Surrogate-model predictions for possibly hypothetical materials (not simulated directly):

rhombohedral MnZn2F6 (R3, rhombohedral) was studied in ML-r2SCAN+U, where its maximum phonon gap equals 10 cm^-1.
Al2In3Ag5Te7Se3 (Cmc21) was studied in ML-r2SCAN meta-GGA, where its maximum phonon gap equals 96 cm^-1.
Within ML-r2SCAN meta-GGA, trigonal PdF3 (P321, trigonal) is found to have a maximum phonon gap of 60 cm^-1.
Within ML-r2SCAN meta-GGA, orthorhombic SrIrB2 (Amm2, orthorhombic) is found to have a maximum phonon gap of 203 cm^-1.
orthorhombic Fe3In (Pmmn, orthorhombic) was studied in ML-r2SCAN meta-GGA, where its maximum phonon gap equals 1 cm^-1.
monoclinic MgCa2Li4Si2N6 (C2/m, monoclinic) was studied in ML-r2SCAN meta-GGA, where its maximum phonon gap equals 49 cm^-1.
orthorhombic AgScCaTe3 (Cmcm, orthorhombic) was studied in ML-r2SCAN+rVV10, where its maximum phonon gap equals 0 cm^-1.
rhombohedral In3Pr2P5 (R-3m, rhombohedral) was studied in ML-r2SCAN meta-GGA, where its maximum phonon gap equals 17 cm^-1.
Within ML-r2SCAN+U, monoclinic BaTi2O10P2 (P21/c, monoclinic) is found to have a maximum phonon gap of 128 cm^-1.
rhombohedral LaBiTe3 (R3m, rhombohedral) was studied in ML-r2SCAN+rVV10, where its maximum phonon gap equals 0 cm^-1.
tetragonal AgCuY2 (P4/mmm, tetragonal) was studied in ML-r2SCAN meta-GGA, where its maximum phonon gap equals 1 cm^-1.
Within ML-r2SCAN meta-GGA, orthorhombic Lu8SiC7 (Pnn2, orthorhombic) is found to have a maximum phonon gap of 124 cm^-1.
Within ML-r2SCAN meta-GGA, Rb2KAgF6 (Fm-3m) is found to have a maximum phonon gap of 150 cm^-1.
Within ML-r2SCAN meta-GGA, orthorhombic LuNdO2Se (Cmc21, orthorhombic) is found to have a maximum phonon gap of 29 cm^-1.
Within ML-r2SCAN meta-GGA, hexagonal LiSm3SiS7 (P63, hexagonal) is found to have a maximum phonon gap of 102 cm^-1.
Within ML-r2SCAN meta-GGA, orthorhombic PdNi2O4 (Cmce, orthorhombic) is found to have a maximum phonon gap of 7 cm^-1.